Estimates, from a fitted model

Columns: ML-estimated static dielectric constant; ML-estimated characteristic Debye temperature [kelvins]; ML-estimated formation enthalpy [eV/atom]; ML-estimated band gap [eV]
BiGeTaO6, 64, 383, -2.19, 3.53
PrSr5B3SnO13, 12, 402, -3.06, 4.58
Eu2Cu2O5, 15, 351, -2.25, 2.06
Hf$_{3}$SiO$_{1.6}$S$_{6.4}$ [Pbcn], 15, 291, -1.91, 2.48
Ca2LiScB4O10, 9, 588, -3.07, 6.13
CaGa$_{4}$O$_{8}$Sr, 10, 414, -2.60, 4.82
FeGeO$_{6}$Ta [P4$_{2}$/mnm], 25, 559, -2.33, 2.53
InAgMoWO8, 16, 295, -1.81, 2.85
Ba$_{4}$O$_{15}$P$_{4}$Sr, 10, 367, -3.23, 7.03
Tb2NiO4, 21, 390, -3.07, 3.23
Ce$_{2}$CuO$_{4}$, 21, 405, -3.07, 1.79
O$_{8}$Se$_{2}$TaYb, 20, 326, -2.16, 3.39
ordered Hf$_{0.75}$Ti$_{0.25}$O$_{2}$, 26, 474, -3.65, 3.71
CoI$_{4}$K$_{2}$ [P4/mmm], 5.8, 115, -1.10, 2.70
AsTe$_{3}$Tl$_{3}$, 31, 98.0, -0.22, 0.80
Gd$_{2}$O$_{11}$Sn$_{2}$Zr$_{2}$, 21, 488, -3.18, 4.56
Cu$_{5}$Mo$_{3}$S$_{18}$Zn$_{4}$, 10, 275, -0.60, 1.45
platinum(II) sulfate [C2/c], 5.1, 221, -1.09, 2.80
CuNiO$_{2}$, 11, 439, -1.05, 1.72
Cs$_{2}$S$_{22}$Se$_{7}$, 7.6, 161, -0.18, 2.23
H$_{2}$La$_{5}$NdO$_{10}$ [C2], 25, 349, -3.32, 4.81
CsBe2I5, 5.5, 115, -1.02, 4.78
Cs$_{2}$O$_{3}$P, 7.5, 200, -2.44, 5.94
NbNdO$_{6}$Ti, 35, 467, -3.35, 3.54